Estimated by a model fitted to DFT

Cu3Au (100) (Pm-3m) on top of Cu2CdGeTe4 (001) (I-42m) | surrogate r2SCAN+rVV10 (remark: this method failed a lab check: work of separation) | ideal work of separation 1.8 J m-2
Fm-3m Pd(110) on P6/mmm NbB2(0001) | surrogate r2SCAN+rVV10 | ideal work of separation 5.3 J m-2
tantalum hemicarbide (0001) (P-3m1) on top of cesium dichloroiodide (01-12) (R-3m) | surrogate r2SCAN+rVV10 (remark: this method failed a lab check: work of separation) | ideal work of separation 2.5 J m-2
nickel subsulfide (01-12) (R32) on top of RbHoO2 (10-11) (R-3m) | surrogate r2SCAN+rVV10 (remark: this method failed a lab check: work of separation) | ideal work of separation 1.2 J m-2
erbium antimonide (100) (Fm-3m) on top of zinc diselenide (100) (Pa-3) | surrogate r2SCAN+rVV10 (remark: this method failed a lab check: work of separation) | ideal work of separation 1 J m-2
Pm-3m Sc3InN(110) on Im-3 IrAs3(110) | surrogate r2SCAN+rVV10 (remark: this method failed a lab check: work of separation) | ideal work of separation 3 J m-2
Pm-3m SmRh(100) on Fm-3m BaF2(110) | surrogate r2SCAN+rVV10 (remark: this method failed a lab check: work of separation) | ideal work of separation 0.9 J m-2
ZrIr3 (110) (Pm-3m) on top of beryllium oxide (10-10) (P6_3mc) | surrogate r2SCAN+rVV10 (remark: this method failed a lab check: work of separation) | ideal work of separation 1.2 J m-2
Ge2ON2 (010) (Cmc2_1) on top of K2Pt (111) (Fm-3m) | surrogate r2SCAN+rVV10 | ideal work of separation 1.4 J m-2
TaRu (110) (P4/mmm) on top of magnesium (0001) (P6_3/mmc) | surrogate r2SCAN+rVV10 | ideal work of separation 2.8 J m-2
molybdenum dioxide (100) (P4_2/mnm) on top of thallium fluoride (100) (Pbcm) | surrogate r2SCAN+rVV10 (remark: this method failed a lab check: work of separation) | ideal work of separation 0.4 J m-2
manganese(II) fluoride (110) (P4_2/mnm) on top of terbium arsenate (100) (I4_1/amd) | surrogate r2SCAN+rVV10 | ideal work of separation 0.9 J m-2